Task: estimate the ML-r²SCAN result for Ag3BaMg2 in Cmmm, orthorhombic.
Answer: interband ε2 (2 eV) 10.6

Task: estimate the ML-r²SCAN result for Bi2Pt3O2 in C2/m, monoclinic.
Answer: interband ε2 (2 eV) 14.8

Q: What does ML-r²SCAN give for MoBa2O4 in I4/mmm, tetragonal?
A: The interband ε2 (2 eV) is 0.444.

Task: estimate the ML-r²SCAN+rVV10 result for Hf2PdY2 in P63mc, hexagonal.
Answer: interband ε2 (2 eV) 19.2

Q: What does ML-r²SCAN give for Zn3Y3Si in Imm2, orthorhombic?
A: The interband ε2 (2 eV) is 11.5.

Task: estimate the ML-r²SCAN result for Ni6ZrSb4 in P-6m2, hexagonal.
Answer: interband ε2 (2 eV) 16.3

Q: What does ML-r²SCAN give for Pd5Ba2Si4 in Fmmm, orthorhombic?
A: The interband ε2 (2 eV) is 9.5.

Task: estimate the ML-r²SCAN result for Pt4GeBi3 in Pmm2.
Answer: interband ε2 (2 eV) 21.1

Q: What does ML-r²SCAN+rVV10 give for In3AsO2 in Pmn21, orthorhombic?
A: The interband ε2 (2 eV) is 5.29.

Task: estimate the ML-r²SCAN result for Ga4CuPd3Y2 in P-4m2, tetragonal.
Answer: interband ε2 (2 eV) 8.9

Task: estimate the ML-r²SCAN result for Ag5Pd6Zr in Cmmm, orthorhombic.
Answer: interband ε2 (2 eV) 25.0

Q: What does ML-r²SCAN give for La2Y3Al4Sn6Sb2Rh12 in P4mm, tetragonal?
A: The interband ε2 (2 eV) is 16.4.

Task: estimate the ML-r²SCAN result for Ti3V2Ga3 in Immm.
Answer: interband ε2 (2 eV) 25.9

Task: estimate the ML-r²SCAN result for IrLa2Sr in R3m, rhombohedral.
Answer: interband ε2 (2 eV) 8.6

Q: What does ML-r²SCAN give for Mo7Ta9 in Fddd, orthorhombic?
A: The interband ε2 (2 eV) is 20.8.

Task: estimate the ML-r²SCAN result for NiIn3MgYbSr4 in R3m, rhombohedral.
Answer: interband ε2 (2 eV) 13.0

Task: estimate the ML-r²SCAN result for ZnCu24Sb9Pt2Au12 in P4/mmm, tetragonal.
Answer: interband ε2 (2 eV) 15.6

Task: estimate the ML-r²SCAN result for ZnWMgLa in F-43m, cubic.
Answer: interband ε2 (2 eV) 21.6

Task: estimate the ML-r²SCAN+rVV10 result for NaCuGe2Te4 in Fmm2.
Answer: interband ε2 (2 eV) 7.3

Task: estimate the ML-r²SCAN result for Pt2NdSi2 in P4/nmm, tetragonal.
Answer: interband ε2 (2 eV) 10.9

Task: estimate the ML-r²SCAN result for Sc4Ni2Ca in I4/mmm, tetragonal.
Answer: interband ε2 (2 eV) 14.1

Q: What does ML-r²SCAN give for MoCrZn4Hf6 in P-3m1, trigonal?
A: The interband ε2 (2 eV) is 22.8.

Q: What does ML-r²SCAN give for SrMg3Au2 in P6/mmm?
A: The interband ε2 (2 eV) is 9.8.

Q: What does ML-r²SCAN give for CuCr2N in Cmcm, orthorhombic?
A: The interband ε2 (2 eV) is 22.7.